Estimates, from a fitted model

Columns: ML-estimated maximum zone-centre phonon frequency [cm⁻¹]; ML-estimated formation enthalpy [eV/atom]; ML-estimated Hill shear modulus [GPa]; ML-estimated total thermal conductivity [W/(m K)]; ML-estimated melting point [kelvin]
Cd3Ag12B2Sb2P6: 590 -0.03 22 2.5 970
Na0.97Tl0.03Te [P63/mmc]: 200 -0.79 8 0.74 830
CeGa: 170 -0.65 31 5.1 1500
Cs6GaHg3SeBr19: 250 -1.2 6.8 0.31 710
Mg2As0.19P1.81O7: 1200 -2.8 63 3.9 1500
NaNbMo2O7: 850 -2.3 75 3.1 1500
SnAs2Se4: 240 -0.26 22 0.9 780
Fe12Sb5: 260 -0.03 41 7.3 1200
Ba3CaTi4O12: 720 -3.4 78 2.8 1800
Cl10Cs4Cu3: 310 -1.5 6.8 0.62 700
YN2: 1300 -1.1 80 14 1900
DyTaSe4 [I41/amd]: 250 -1.3 24 1.4 1600
CaSnF4: 480 -3.2 21 1.3 850
K5ReN4: 1000 -0.39 13 2.2 980
Ti0.92Al0.08O2 [P42/mnm]: 840 -3.3 110 5.5 2000
YNi2N2: 670 -0.79 100 23 1900
Ba3CdNb2O9: 810 -3.0 66 2.0 2000
Cs1.96Rb0.04KMnC6N6: 2100 -0.22 9 1.5 670
Rb2KIn0.95Ce0.05F6 [Fm-3m]: 500 -3.0 17 1.5 1400
K2GeCl6: 350 -1.6 7.3 1.0 710
Zn3BAsO7: 1200 -1.9 38 2.8 1400
Hf0.36Zr0.64SiO4: 1000 -3.5 110 10 2200
TlYb5O8: 620 -3.4 60 2.8 2300
Ca0.59Sr0.41SiF6: 750 -3.8 25 2.0 820
Hf(WS4)2: 530 -0.75 15 2.2 1100
Sr2CuSi3: 400 -0.51 45 5.4 1400
Sn5O2(AsO4)2: 800 -1.6 26 3.5 1100
In0.7728Ga0.0672Te: 190 -0.41 13 0.70 870
ordered LiSe0.5S1.5: 440 -0.76 17 1.7 670
K0.6Na0.4C: 1900 0.01 10 2.3 830
CsEuTe2: 130 -1.5 11 1.1 1300
CaTb2WO7: 840 -3.3 72 1.4 2200